Estimates, from a fitted model

# ML-estimated lattice constant a [Angstrom]; ML-estimated bulk modulus [GPa]; ML-estimated thermal conductivity [W/mK]; ML-estimated volume per atom V₀ [Å³/atom]; ML-estimated CTE [10⁻⁶/K]
CeCo₀.₁₃₂Ni₂.₀₆₈Ge₂ (I4/mmm, tetragonal): 4.175 110 14.0 16.5 14.2
TiCoSe (F4̄3m, cubic): 5.340 120 4.66 14.7 12.0
Sr₃Ga₄Co₄ (I4̄3m, cubic): 6.77 64 3.67 21 15.5
MgCd₂P₂ (P3̄m1, trigonal): 4.251 63 2.30 21 16.2
Sc₃SiCl₃ (I4₁32, cubic): 10.23 55 6.2 22 16.8
VGaO₄ (I4₁/amd, tetragonal): 6.31 140 4.33 11.4 7.6
Bi₂Au₅Cl₂₁ (P4₁2₁2, tetragonal): 9.20 15 0.68 28 27.9
InMoCl₆ (R3̄, rhombohedral): 7.09 16 1.29 25 24.8
Sr₂Ba₃P₂O₂ (I4/mmm, tetragonal): 4.858 49 1.09 27 14.4
CeCdSb (P6₃/mmc, hexagonal): 4.596 57 1.38 28 16.7
CsCuF3 (I4/mcm): 6.81 31 1.30 16.9 22.0
La₄IrIn (F4̄3m, cubic): 13.62 50 0.68 31 12.4
Cd3AsBr3 (Pm-3m): 8.00 30 0.91 30 19.6
Nd2Pd2.44Mg0.56 (P4/mbm): 7.83 76 12.7 22 14.9
SmMn₆Si₆ (P6/mmm, hexagonal): 5.707 150 5.3 13.3 10.9
La₂AlClO₄ (P4/mmm, tetragonal): 4.494 90 3.75 16.2 10.6
C₅Au₆ (P6₃/mcm, hexagonal): 4.641 90 15.0 15.2 13.5
CaAs₄Ir₂ (P4/ncc, tetragonal): 9.49 120 3.92 19.1 9.6
La₃Co₄Sn₁₂.₂₅In₀.₇₅ (Pm3̄n, cubic): 9.89 80 7.1 23 14.3
SmSnCrO (P4/nmm, tetragonal): 4.051 80 3.99 18.2 14.2
NiSe0.99O0.01 (F-43m): 5.678 100 9.4 15.7 15.0
Ni₀.₉₆Sn₀.₀₄ (Fm3̄m, cubic): 5.180 180 77 11.2 13.3
Zn₀.₉₇Co₀.₀₃O (Fm3̄m, cubic): 3.843 170 8.5 10.7 11.8
Ba₃Fe₂Ge₃O₁₂ (Ia3̄d, cubic): 11.05 100 3.35 14.6 7.3
Ta₂FC (P6₃/mmc, hexagonal): 3.244 230 21.4 12.4 7.1
Y4P6Rh7 (Im-3m): 7.80 170 10.4 15.7 11.1
InPb₂Yb₂ (P4/mbm, tetragonal): 8.11 45 14.3 28 19.7
HoRu₄Sb₁₁.₈₈P₀.₁₂ (Im3̄, cubic): 9.18 100 2.11 23 10.5
Ca3AsI3 (I4132): 7.66 28 1.39 35 21.2
SmMn₂Ge₁.₄₉Pt₀.₅₁ (I4/mmm, tetragonal): 4.213 90 3.44 17.9 14.4
La₃Au (Fm3̄m, cubic): 8.18 39 5.9 32 11.7
CeCu₂Si₁.₅Ge₀.₅ (I4/mmm, tetragonal): 4.140 110 13.7 16.8 13.4